formula & symmetry & system & method & remark & transition level above valence band (+1/0) [eV] \\
\hline
magnesium selenate (MgSeO$_{4}$) & Pnma, no. 62 & manganese-on-magnesium substitution (MnMg) & ML-r2SCAN with HSE06 band edges & further charges may be stable & 2.22 \\
BaClF & P4/nmm & La on Ba's site & ML-HSE06 & further charges may be stable & 6.68 \\
BaCdF$_{4}$ & I4$_{1}$/a, no. 88 & barium-on-cadmium antisite defect (BaCd) & ML-r2SCAN with HSE06 band edges & further charges may be stable & 1.52 \\
LaAcBeS$_{4}$ & Imma, no. 74 & bromine-on-sulfur substitution (BrS) & ML-HSE06 & further charges may be stable & 1.97 \\
In$_{4}$Sn$_{3}$O$_{12}$ & P1, no. 1 & interstitial lithium atom (Li$_\text{i}$) & ML-DD-RSH-CAM & further charges may be stable & 3.82 \\
KAgS & Pnma, no. 62 & missing sulfur atom (VS) & ML-HSE06 & further charges may be stable & 0.65 \\
BeCdSi$_{2}$P$_{4}$ & I-4, no. 82 & indium-on-cadmium substitution (InCd) & ML-r2SCAN with HSE06 band edges & further charges may be stable & 2.04 \\
Al$_{2}$GeSe$_{4}$ & Fd-3m, no. 227 & germanium-on-selenium antisite defect (GeSe) & ML-HSE06 & further charges may be stable & 0.34 \\